Estimates, from a fitted model

Columns: ML-estimated volume per atom [Å³]; ML-estimated shear modulus [GPa]
Ag2SnHgSe3.8S0.2 is 27 12.3
HfI2Cl is 34 10.6
Ca0.8Sr0.2CrS4 is 22 19.9
Sr2YbCu3O7 is 12.4 66
CsK3Ag4Se2O10 is 17.7 12.9
Li2ZnBBr7 is 27 6.0
molybdenum(IV) chloride (C2/m) is 24 9.5
Sc2Ag (I4/mmm) is 22 31.4
Gd2S3O12 is 13.7 28.7
Sb6AsPd3I27 is 40 6.4
Ba0.96Sr0.04TiO3 is 12.8 75
Ru2H5C2SCl6 is 17.8 6.1
RbMgAs is 29 18.2
BaAl2Ge2O7F2 is 13.0 48.8
Li2Ni3(AsS4)2(SH)2 is 18.2 18.1
Ca2SiPdH2O6 is 11.7 35.7
H4C6SeBrClO2 is 13.9 6.0
SnIF is 27 9.3
Cs0.26Li0.74Cl is 24 11.5
SAl2 is 18.6 37.5
H6C5S4.9Se0.1Br2 is 15.7 5.1
F13K5Zr2 is 15.8 16.7
NaTa2 is 21 41.2
AgTe4OF9 is 16.6 13.4
KV2ZnHO7F (P4_12_12) is 13.1 24.8
LiMnF3 is 11.2 33.9
InBrF4 is 17.5 12.8
ScH3NF3 (P-1) is 10.8 18.3
CaCuPO4F is 11.5 45.9
SrPNi is 20 40.2
Pr2AsN is 23 54
Fe2P3NO12 is 12.7 34.0